Neural-network predictions for materials that may not exist (not calculations)

1. BiLuO3 (Pna21, orthorhombic): ML-r²SCAN with spin–orbit coupling k-linear conduction-band spin-splitting coefficient 0.8008 eV Å
2. BrO8Se2Y (C2/m, monoclinic): ML-r²SCAN with spin–orbit coupling k-linear conduction-band spin-splitting coefficient 0.0000 eV Å
3. AcF5Sr (C2/c, monoclinic): ML-r²SCAN with spin–orbit coupling k-linear conduction-band spin-splitting coefficient 0.0000 eV Å
4. KLuBaS3 (Cmcm): ML-r²SCAN with spin–orbit coupling k-linear conduction-band spin-splitting coefficient 0.0000 eV Å
5. BF4H5O2 (P21/c, monoclinic): ML-r²SCAN with spin–orbit coupling k-linear conduction-band spin-splitting coefficient 0.0000 eV Å
6. Cl6Na2Tl2Zn (C2/m, monoclinic): ML-r²SCAN with spin–orbit coupling k-linear conduction-band spin-splitting coefficient 0.0000 eV Å
7. CaGa3LaOS6 (Cmm2, orthorhombic): ML-r²SCAN with spin–orbit coupling k-linear conduction-band spin-splitting coefficient 0.0562 eV Å
8. Bi2Li8Te (Immm, orthorhombic): ML-r²SCAN with spin–orbit coupling k-linear conduction-band spin-splitting coefficient 0.0000 eV Å
9. CsF3In (C2/m, monoclinic): ML-r²SCAN with spin–orbit coupling k-linear conduction-band spin-splitting coefficient 0.0000 eV Å
10. K2Sn2S5 (C2/c): ML-r²SCAN with spin–orbit coupling k-linear conduction-band spin-splitting coefficient 0.0000 eV Å
11. Cs2GeOSe2 (C2/m, monoclinic): ML-r²SCAN with spin–orbit coupling k-linear conduction-band spin-splitting coefficient 0.0000 eV Å
12. AgGaS4Ti (Imma, orthorhombic): ML-r²SCAN with spin–orbit coupling k-linear conduction-band spin-splitting coefficient 0.0000 eV Å
13. InNa3Se8Tc3 (Cc, monoclinic): ML-r²SCAN with spin–orbit coupling k-linear conduction-band spin-splitting coefficient 0.0876 eV Å
14. AgBr4CdCs (P21/m, monoclinic): ML-r²SCAN with spin–orbit coupling k-linear conduction-band spin-splitting coefficient 0.0000 eV Å
15. H8K7Mg2Tl7 (C2/c, monoclinic): ML-r²SCAN with spin–orbit coupling k-linear conduction-band spin-splitting coefficient 0.0000 eV Å
16. K2LiCdCl5 (Cmc21): ML-r²SCAN with spin–orbit coupling k-linear conduction-band spin-splitting coefficient 0.0671 eV Å